Rough figures, taken from calculations and perturbed at random

Compound & Case & Functional & Ε(0/-2) above the valence band maximum [eV] \\
\hline
monoclinic HfO2 & complex of Mg substituting for Hf and substitutional Sn on the Hf site at nearest-neighbour separation & approximate HSE06 & 1.6 \\